Surrogate-model predictions

| compound | system | functional | result |
|---|---|---|---|
| zinc-blende GaAs | nearest-neighbor pair of interstitial N and Te in place of one As atom | ML-estimated HSE06 | neutral-state association energy 1.22 eV |
| 3C-SiC | substitutional Al on the Si site and Al on the Si sublattice side by side | ML-estimated HSE06 | Fermi-level-dependent binding energy at the conduction band's bottom -0.52 eV |
| polar orthorhombic HfO2 | Cd on Hf's site next to Sc on Hf's site | estimated HSE06 | energy lowering upon pairing, Cd_Hf(0) + Sc_Hf(-1) → Cd_Hf–Sc_Hf(-1) 0.5 eV |